Neural-network predictions:

We ran ML-r2SCAN+rVV10 on C12H12Br2WN2O3 [P-1] and found that its formation energy from the elements is -0.28 eV/atom.

We ran ML-DFT-r2SCAN on Ni3Pt4 [I4/mmm] and found that its formation energy from the elements is -0.10 eV/atom.

We ran ML-DFT-r2SCAN on YSc2Cr3 [P4/mmm] and found that its formation energy from the elements is 0.11 eV/atom.

We ran ML-DFT-r2SCAN on TbHf15Ti16Be16 [P-3m1] and found that its formation energy from the elements is -0.06 eV/atom.

When Ta2Rh2GaSb [I-42d] is calculated with ML-DFT-r2SCAN, the formation energy from the elements is -0.59 eV/atom.

We ran ML-r2SCAN+rVV10 on TiHoFe4 [P4/mcc] and found that its formation energy from the elements is -0.08 eV/atom.

We ran ML-DFT-r2SCAN on Y3ThFe8 [R3m] and found that its formation energy from the elements is 0.05 eV/atom.

We ran ML-r2SCAN+U on Sc3Fe2BO9 [P-3m1] and found that its formation energy from the elements is -2.89 eV/atom.

We ran ML-DFT-r2SCAN on Al2RhAu3 [P4/mmm] and found that its formation energy from the elements is -0.42 eV/atom.

We ran ML-DFT-r2SCAN on Be3Al2Ni8Pt3 [P4/mmm] and found that its formation energy from the elements is -0.48 eV/atom.

We ran ML-DFT-r2SCAN on VAg5HgO6 [P1] and found that its formation energy from the elements is -0.88 eV/atom.

When TiIrO4 [Cmmm] is calculated with ML-DFT-r2SCAN, the formation energy from the elements is -2.08 eV/atom.

When Hf2MgC [R-3m] is calculated with ML-DFT-r2SCAN, the formation energy from the elements is -0.53 eV/atom.

When Ca3Mn2Ni3O14 [P1] is calculated with ML-r2SCAN+U, the formation energy from the elements is -1.78 eV/atom.

When La2Ta4Pb2N5 [P-3m1] is calculated with ML-DFT-r2SCAN, the formation energy from the elements is -1.11 eV/atom.

When LaY5Sb6 [C2/m] is calculated with ML-r2SCAN+rVV10, the formation energy from the elements is -1.41 eV/atom.